Approximate values from a learned model for possibly hypothetical materials (not calculations):

ML-r2SCAN+rVV10 run on polar orthorhombic ZrO2(100) on a cubic Ar(100) substrate (remark: this method failed a lab check) finished: interfacial work of separation = 0.18 J/m²